- Cs3Sc3TiS8 (space group R-3m): ML-r²SCAN+rVV10 predicted lowest direct bandgap 1.2 eV
- MnAlCr4BiO (space group #187): ML-r2SCAN largest sphere-integrated spin magnetic moment 3.6 μ_B
- (1 0 0)-oriented 6H-perovskite Ba3CaSb2O9 surface: ML-r2SCAN filled surface-state level above Ev 1.0 eV
- La2Hf6Nb3Si2Tc11 (space group #143): ML-r2SCAN density of states at the Fermi level 0.58 per eV per atom
- PaV3O10 (space group #2): ML-r²SCAN+U and PBEsol+U highest polar longitudinal optical phonon frequency 1044 cm⁻¹
- RbK2Bi (space group #225): ML-r²SCAN+rVV10 shifted to the HSE06 gap direct optical absorption onset E_onset at 1 μm⁻¹ 1.0 eV
- La2Ni7P4 (space group #13): ML-r2SCAN Im ε_inter at ħω = 0.75 eV 43
- SrMgSn (space group #139): ML-r2SCAN spectral position of the reflectivity minimum 414 nm
- LiRhZnAl (space group #216): ML-r2SCAN E_coh per atom 3.6 eV atom⁻¹
- Cu2ZnGeSe4 (space group #121), scandium on the zinc site (ScZn), in the growth regime where the defect forms most readily: ML-r²SCAN with HSE06 band edges (remark: further charges may be stable) formation energy at the VBM for charge state 0 1.6 eV
- Ta5Tl6Ag4O15F5 (space group #20): ML-r2SCAN DOS effective mass m*_DOS (holes) 2.7 m_0
- åkermanite-type Sr2CoSi2O7: ML-r²SCAN+U shifted to the HSE06 gap long-wavelength refractive index 1.7
- Ba4LaY3Cu4Sb12 (space group #30): ML-r2SCAN Im ε_inter at ħω = 5 eV 7.9
- LiAcHf2N4 (space group #63): ML-r²SCAN + spin-orbit coupling SOC-induced spin-splitting parameter α (conduction band) 0.000 eV Å
- TaMn3FeNi4O14 (space group #146): ML-r²SCAN+U shifted to the HSE06 gap long-wavelength refractive index 2.5
- Sb2OsPb2O11 (space group P-3m1): ML-r²SCAN+rVV10 magnetic moment 0.00 μB per atom
- Mn3H2F8 (space group #12): ML-r²SCAN+U shifted to the HSE06 gap optical absorption coefficient for vertical transitions at a wavelength of 589 nm 0 per μm
- La6Ag2Au (space group #164): ML-r2SCAN elastic modulus 42 GPa
- Cs3RbZn2P2H2 (space group #154): ML-r²SCAN+rVV10 shifted to the HSE06 gap birefringence at a wavelength of 589 nm 0.4
- Rb3K3Mo2O6F6 (space group #148): ML-r2SCAN minimum lattice thermal conductivity κ_min 0.65 W/(m·K)
- Ca3Zn3Mo2O12 (space group #12): ML-r2SCAN DOS effective mass m*_DOS (holes) 6 m_0
- ZnBiO2Br (space group #11): ML-r2SCAN density 6.7 g cm⁻³
- CaCdSO (space group #5): ML-r²SCAN+rVV10 average sound velocity 2.5 km/s
- V6PtAl (space group #200): ML-r2SCAN spectral position of the reflectivity minimum 432 nm
- LiMg6Ni (space group #139): ML-r2SCAN g(EF) 0.32 per eV per atom
- GaHf2BiSe2 (space group #115): ML-r2SCAN density of states at the Fermi level 0.23 per eV per atom
- Zr5Al13Ni2 (space group #12): ML-r2SCAN density of states at the Fermi level 0.33 per eV per atom
- Pd13Te3(100) (Fd-3m) grown on AlSb(110) (F-43m): ML-r²SCAN+rVV10 shortest nearest-neighbor distance across the interface 2.4 Å
- Sr2Zr6Nb3Ge2Sb6 (space group #115): ML-r2SCAN small-sphere absorption in water over the 400–700 nm range 13 μm²/μm³
- C9H8CuN2O6 (space group #9): ML-r²SCAN+rVV10 shifted to the HSE06 gap n(589 nm) 1.8
- C22H20Se6O10Zn (space group #2): ML-r²SCAN + spin-orbit coupling r2SCAN band gap with spin-orbit coupling 2.2 eV
- Sr3AlP3 (space group #64): ML-r2SCAN zero-point energy 35 meV atom⁻¹